Machine-learning estimates, not calculations

Crystal; System; Theory; Binding energy (positive if they attract) (Fermi level at mid-gap) [eV]
monoclinic HfO2; P-for-O substitution adjacent to a P-for-Hf substitution; ML-predicted hybrid DFT (HSE06); 2.21